Machine-learning estimates, not calculations

crystal, method, remark, work of separation [J/m²]
Ag (111) on a TmIn3 (111) substrate, ML-predicted r²SCAN+rVV10, -, 1.76
Os(0001) on NbB(010) (CrB structure), ML-predicted r²SCAN+rVV10, "this method has passed no lab check, and failed one on pairs that react", 5.34
Nb2Se3 (10-1) on a V3B2 (201) substrate, ML-predicted r²SCAN+rVV10, -, 1.85
I4/mmm MoSi2(101) on P6222 CrSi2(10-10), ML-predicted r²SCAN+rVV10, this method failed a lab check: work of separation, 3.52
MgPd (100) on an YCu5 (10-10) substrate, ML-predicted r²SCAN+rVV10, -, 3.45
Ti5Si3 (10-11) on a HfB2 (10-11) substrate, ML-predicted r²SCAN+rVV10, -, 3.68
Na2Te (110) on a SiC (110) (F-43m) substrate, ML-predicted r²SCAN+rVV10, -, 0.82
TiAl (001) on a TaAs (103) substrate, ML-predicted r²SCAN+rVV10, -, 4.07
Y (0001) in contact with ReB2 (10−10), ML-predicted r²SCAN+rVV10, "this method has passed no lab check, and failed one on pairs that react", 4.01
Ce (001) in contact with Mo2B (101), ML-predicted r²SCAN+rVV10, "this method has passed no lab check, and failed one on pairs that react", 3.68
Ti2AlN (0001) on a Cs (110) substrate, ML-predicted r²SCAN+rVV10, -, 0.81
LaGa2 (0001) on an In (001) substrate, ML-predicted r²SCAN+rVV10, -, 2